formula, symmetry, system, method, remark, result
Pt3Sn (111)/SrF2 (111) (fluorite structure) interface, -, -, ML-r²SCAN+rVV10 with HSE06 band edges, -, electron barrier 4.11 eV
Tl2HfO3, Cmc21, -, ML-DFT (r2SCAN), -, energy of formation -2.13 eV per atom
MgBaHfO4, Imma, "(110) surface, from the bulk band edges", ML-DFT (r2SCAN), -, ionization potential 4.74 eV
amorphous Sr79Y21 oxide, -, -, ML-r²SCAN+rVV10, a learned potential made the glass, Young's modulus 58 GPa
glassy Bi26Al14O60, -, -, ML-r²SCAN+rVV10, a learned potential made the glass, formation energy -1.96 eV/atom
KZrAsSe, R3m, -, ML-DFT (r2SCAN), -, mean electron mass 0.57 electron masses
ScSbSe3, P21/m, Co dopant on a Sc site, ML-DD-RSH-CAM, further charges may be stable, transition level above valence band (0/-1) 0.05 eV
dicalcium stannide, Fm-3m, -, ML-DFT (r2SCAN), -, hole mass 1.89 m_e